amorphous Si0.88Mg0.08Sc0.04O1.27N0.42 | ML-DFT (r2SCAN) (remark: a learned potential made the glass) | ΔE_f -2.4 eV per atom
Al2La2GeS8 (Cmc21) | ML-DFT (r2SCAN) | estimated electronic band gap 2.2 eV
LaGaAg2O4 (I-4) | ML-G0W0 with spin-orbit coupling | estimated electronic band gap 2.1 eV
ordered Ba2Zr0.5Ti0.5Se2S2 (Cmmm) | ML-hybrid DFT (HSE06) | estimated electronic band gap 0.9 eV
amorphous La2O3-Sc2O3 (molar ratio 75:25) | ML-r2SCAN with HSE06's shift (remark: a learned potential made the glass; this method failed a lab check) | estimated optical band gap (Tauc) 5.0 eV
MoGe2O6(11-1) surface (C2/c) | ML-r2SCAN+U | surface formation energy 0.7 J/m²
Al0.875Ga0.125As0.9375Sb0.0625/AlGaAs (Al fraction 0.25) heterostructure, pseudomorphic on GaAs(001) | ML-HSE06 + SOC (remark: this method failed a lab check) | E_c(second layer) - E_c(first layer) 0.1 eV
a-SiO2/a-HfO2 interface with Ga–Lu oxide interlayer (cation ratio 75:25) | ML-DFT (r2SCAN) (remark: a learned potential made the glass; this method failed a lab check; the HfO2 is largely crystalline) | ΔV_th 0.03 V
GaCdAsO (R3m), Cd-site vacancy (V_Cd), in the growth regime where the defect forms most readily | ML-r2SCAN with HSE06 band edges (remark: further charges may be stable) | formation energy ΔE_f with the Fermi level at the center of the bandgap 1.9 eV
SnSrGeO5 (P-1) | ML-DFT (r2SCAN) (remark: without LO-TO splitting) | highest Γ-point phonon frequency 836 cm⁻¹
NaTl(SH)2 (I4/m) | ML-DFT (r2SCAN) | electron band mass 0.4 mₑ
Cu5PdLa3 (P-6m2), neutral La-site vacancy (V_La), under lanthanum-rich conditions | ML-DFT (r2SCAN) | formation energy E_f 2.6 eV
Hf2SiP (P63/mmc), (11-20) surface | ML-DFT (r2SCAN) | electron work function 3.7 eV
Sn12Fe5(112) surface (P4/mmm) | an ML model of the study of adsorption in HSE06+D4 (starting from r2SCAN's structures) | ΔE_H* (HSE06+D4) -0.2 eV
Au(001) on LaPO4(010) (monazite structure) | ML-r2SCAN+rVV10 with HSE06 band edges | Schottky barrier height for electrons 4.3 eV
ordered Ba0.25Sr0.75ZrSe3 (P4/mmm) | ML-r2SCANh | electronic dielectric constant 9